Values estimated by a neural network (not first-principles results)

We ran ML-r2SCAN+U on AsCa$_2$MnO$_6$ in I4/m, #87 and found that its average electron effective mass is 1.2 m_e.

When Ca2Be2GeO5 in Cc is calculated with ML-r2SCAN, the ΔE$_f$ is -2.7 eV per atom.

When PdS$_2$ monolayer supported on PtTe is calculated with ML-r2SCAN+rVV10, the energy per unit area to separate the interface into unrelaxed slabs is 0.3 J/m2.

When the a-HfO$_2$/crystalline V$_3$HfC$_4$ interface is calculated with ML-r2SCAN (remark: a learned potential made the glass; this method failed a lab check), the gate electrode EWF is 4.4 eV.

When CdNd$_2$Ni$_2$ in P4/mbm, #127 is calculated with ML-r2SCAN, the room-temperature resistivity is 50 μΩ cm.

We ran ML-PBEsol+SOC on AgAs$_2$Ca in P4/nmm, #129 and found that its room-temperature resistivity is 47 μΩ cm.

When SeTeTlY in F-43m, #216 is calculated with ML-r2SCAN, the shear modulus G is 22 GPa.

When amorphous Co79P21 oxide is calculated with ML-r2SCAN+rVV10 (remark: a learned potential made the glass), the density is 4.6 g/cm3.